Estimated by a model fitted to DFT

estimated r²SCAN+rVV10 gives ThO₂(110) covered by Sn(100) (remark: this method failed a lab check: a work of adhesion's change between two substrates) an interfacial cleavage energy of 0.62 J/m².